Calculated results with some random noise added

Task: estimate the approximate HSE06 hybrid DFT result for a gallium–sodium defect pair (Ga_Si–Na_i) in low quartz (silicon dioxide).
Answer: binding energy E_b (energy cost of separating the pair) for E_F at the VBM -0.02 eV

Q: What does approximate HSE06 hybrid DFT give for a platinum–zinc defect pair (Pt_Si–Zn_Si) in diamond cubic elemental silicon [Fd-3m]?
A: The binding energy E_b (energy cost of separating the pair) for Pt_Si^0 + Zn_Si^- ⇌ (Pt_Si–Zn_Si)^- is 1.82 eV.

Q: What does approximate r2SCAN meta-GGA give for argon diffusing interstitially in ordered ferroelectric Hf0.5Zr0.5O2 [Pc] (neutral charge state) (remark: r2SCAN's barrier changed by -0.35 eV from the smaller supercell to the larger, so it may not be converged in the cell's size)?
A: The migration barrier along [0 0 1] is 1.79 eV.

Q: What does approximate HSE06 hybrid DFT give for a nitrogen–silicon defect pair (N_O–Si_Ga) in indium gallium zinc oxide [P2/m] (compositionally ordered alloy) (remark: the host may rearrange around N_O(+2))?
A: The binding energy E_b (energy cost of separating the pair) for N_O^2+ + Si_Ga^+ ⇌ (N_O–Si_Ga)^3+ is -0.08 eV.

Q: What does approximate HSE06 hybrid DFT give for a scandium–silicon defect pair (Sc_Si–Si_C) in 4H-carborundum [P63mc]?
A: The acceptor level (0/-) above E_v is 1.3 eV.

Q: What does approximate HSE06 hybrid DFT give for a germanium–fluorine defect pair (Ge_Ga–F_i) in wurtzite gallium(III) nitride [P63mc] (remark: F_i can rearrange into a lower defect)?
A: The binding energy E_b (energy cost of separating the pair) for Ge_Ga^+ + F_i^- ⇌ (Ge_Ga–F_i)^0 is 0 eV.

Q: What does approximate HSE06 hybrid DFT give for silicon diffusing interstitially in zinc-blende boron monoarsenide [F-43m] (neutral charge state)?
A: The E_m (3D) is 1.96 eV.

Q: What does approximate HSE06 hybrid DFT give for Ga on Al's site next to a vacancy of Al in wurtzite AlN [P63mc] (remark: Ga_Al–v_Al can rearrange into a lower defect; v_Al can rearrange into a lower defect)?
A: The binding energy E_b (energy cost of separating the pair) for neutral pair from neutral constituents is 0.02 eV.

Q: What does approximate HSE06 hybrid DFT give for a magnesium–zinc defect pair (Mg_In–Zn_In) in c-indium sesquioxide (remark: the host may rearrange around Mg_In–Zn_In(+1))?
A: The donor level (+/0) above E_v is 0.65 eV.

Task: estimate the approximate HSE06 hybrid DFT result for an yttrium–vacancy defect pair (Y_Hf–V_O) in monoclinic hafnium dioxide.
Answer: binding energy E_b (energy cost of separating the pair) for Y_Hf^- + V_O^2+ ⇌ (Y_Hf–V_O)^+ 0.56 eV

Q: What does approximate r2SCAN meta-GGA give for boron diffusing interstitially in diamond-cubic carbon [Fd-3m] (1+ charge state)?
A: The E_m (3D) is 1.06 eV.

Q: What does approximate HSE06 hybrid DFT give for a lanthanum–copper defect pair (La_Al–Cu_i) in α-aluminium oxide (remark: La_Al–Cu_i(+4) may not be converged)?
A: The binding energy E_b (energy cost of separating the pair) for E_F at the VBM is -0.77 eV.

Task: estimate the approximate HSE06 hybrid DFT result for a germanium–vacancy defect pair (Ge_Ga–V_Ga) in monoclinic gallia (remark: v_Ga can rearrange into a lower defect).
Answer: binding energy E_b (energy cost of separating the pair) for neutral pair from neutral constituents 3.56 eV

Task: estimate the approximate HSE06 hybrid DFT result for Cl on Te's site next to a vacancy of Zn in ZnTe [F-43m].
Answer: binding energy E_b (energy cost of separating the pair) for E_F at midgap 1.24 eV

Task: estimate the approximate HSE06 hybrid DFT result for a silicon–zirconium defect pair (Si_Y–Zr_Y) in bixbyite yttrium(III) oxide.
Answer: transition level (2+/0) above E_v 3.99 eV